Estimates, from a fitted model

Columns: ML-estimated elastic constant C44 [GPa]; ML-estimated shear modulus [gigapascals]; ML-estimated room-temperature thermal conductivity [W/m·K]; ML-estimated enthalpy of formation from the elements [eV/atom]; ML-estimated Debye temperature Θ_D [kelvin]
SbInO4, 90 88 29.7 -1.8 498
YNaRb2Br6, 7.4 8.3 0.64 -2.1 153
GaCoNd, 33 32.5 4.89 -0.47 260
ErBe5, 90 89 40.3 -0.20 629
Mg0.96Mn0.04O2H2, 22 36.7 12.9 -1.9 570
Pr0.03Ti0.97, 45 42.6 14.5 -0.03 374
Al1.85Pt2.15, 73 78 22.8 -1.0 328
W0.9Mo0.1N0.94, 130 183 25.5 -0.31 490